A fitted model's guesses:

Calculations on BCs2InTe5 in P2_1 with ML-r2SCAN+rVV10 yield a ΔH$_{f}$ of -0.62 eV/atom. With ML-DFT-r2SCAN, we obtain for the Ca$_{2}$N/Si(111) interface a specific interface energy γ$_{i}$ of -0.04 J m⁻². Calculations on InAlSiS$_{4}$(001) surface in I222 with ML-DFT-r2SCAN yield a surface energy σ of 0.10 J m⁻². Calculations on Ta$_{4}$B$_{3}$(112) surface in C2/m with ML-DFT-r2SCAN yield an E$_{vac}$ − E$_{F}$ of 4.39 eV. With ML-DFT-r2SCAN, we obtain for amorphous Ni48Ta47P5 (remark: a learned potential made the glass) a mass per unit volume of 13.58 g cm⁻³. Calculations on Ti$_{3}$SnNb$_{2}$O$_{13}$ in P2/m with ML-r2SCAN+U+rVV10 yield an estimated E$_{gap}$ of 2.45 eV. Calculations on LiScSe2 in Fd-3m with ML-DFT-r2SCAN yield a high-frequency dielectric constant of 7.05. With ML-r2SCAN with HSE06 band edges, we obtain for Al on Zn's site in Ba2ZnGe2O7 in P-421m (remark: further charges may be stable) a trap level E$_{t}$ − E$_{v}$ (+/0) of 4.75 eV.